Te-As-Se glass (34 at.% As and 17 at.% Se, balance Te) / ML-r2SCAN+rVV10 (remark: a learned potential made the glass) / density: 5.21 g/cm³
FrPaF$_{6}$ (R$\bar{3}$, #148), (0001) slab / ML-r²SCAN / surface energy: 0.11 J/m²